Machine-learning estimates, not calculations

Within estimated HSE06, the 1NN complex of Ba at a site normally held by La with interstitial H in rhombohedral LaAlO3 (remark: shallow levels aren't counted) is found to have a location of ε(0/-2) above the valence band edge of 4.41 eV.

The P_Hf substitutional defect as a nearest neighbour of the Sr_Hf substitutional defect in monoclinic HfO2 was studied in ML-HSE06 (remark: shallow levels aren't counted), where its transition level above valence band (-1/-3) equals 4.56 eV.

Within ML-predicted HSE06, carbon in place of one nitrogen atom paired with a lithium atom occupying a silicon site in β-Si3N4 (P63/m) (remark: shallow levels aren't counted) is found to have a +3/+2 charge-state transition energy above the VBM of 0.09 eV.

Ga on Mo's site next to N on S's site in bulk 2H-MoS2 was studied in estimated HSE06 (remark: shallow levels aren't counted), where its transition level above valence band (0/-1) equals 0.27 eV.

Hf on Al's site next to Sn on Al's site in α-Al2O3 was studied in ML-predicted HSE06 (remark: shallow levels aren't counted), where its ε(-1/-2) − E_V equals 7.46 eV.

Within ML-estimated HSE06, the 1NN complex of interstitial N with the O vacancy in α-quartz SiO2 (P3221) (remark: shallow levels aren't counted) is found to have a E(+1/0) − E_VBM of 4.25 eV.

A single P atom replacing F paired with Se on the F sublattice at nearest-neighbour distance in fluorite CaF2 was studied in ML-HSE06 (remark: shallow levels aren't counted), where its ε(+1/0) referenced to the valence band edge equals 4.54 eV.

The C_O-Ga_O pair in ceria (CeO2) was studied in ML-estimated HSE06 (remark: shallow levels aren't counted), where its transition level above valence band (+5/+3) equals 1.99 eV.

Within estimated HSE06, the first-neighbour pair formed by Si on the W sublattice and one Se atom in place of a host S atom in 2H-WS2 (P63/mmc) (remark: shallow levels aren't counted) is found to have a -1/-2 ionization level above the VBM of 0.75 eV.

Sr on Ti's site next to Zr on Ti's site in rutile TiO2 was studied in ML-HSE06 (remark: shallow levels aren't counted), where its +1/0 level, VBM-referenced equals 0.33 eV.

Within ML-estimated HSE06, a nearest-neighbor pair of substitutional Sc on the Si sublattice and O replacing a Si atom in 4H-SiC (remark: shallow levels aren't counted) is found to have a transition level above valence band (0/-1) of 1.66 eV.

The Fe_i-Na_i complex in hexagonal La2O3 (P-3m1) was studied in ML-estimated HSE06 (remark: shallow levels aren't counted), where its transition level for +1/-1 relative to the VBM equals 5 eV.